Estimated by a model fitted to DFT

When Im-3m Mo(110) on P6/mmm CoSn(0001) is calculated with ML-r²SCAN+rVV10, the work of separation is 4.85 J/m².
When NiGe(101)/CuInSe2(101) is calculated with ML-r²SCAN+rVV10 (remark: this method failed a lab check: work of separation), the work of separation is 1.32 J/m².
When NbB2(10-11)/RuO2(100) is calculated with ML-r²SCAN+rVV10, the work of separation is 3.2 J/m².
When Ni3Ge(110)/V3Sb(100) is calculated with ML-r²SCAN+rVV10, the work of separation is 4.82 J/m².
When Fddd TiSi2(001) on F-43m BeTe(100) is calculated with ML-r²SCAN+rVV10 (remark: this method failed a lab check: work of separation), the work of separation is 1.61 J/m².
We ran ML-r²SCAN+rVV10 on NiSb(0001)/Ca(111) and found that its work of separation is 2.77 J/m².
When P42/m PdS(101) on F-43m GaN(110) is calculated with ML-r²SCAN+rVV10, the work of separation is 1.2 J/m².
When ZrSi2(010)/Cr5B3(001) is calculated with ML-r²SCAN+rVV10, the work of separation is 6.29 J/m².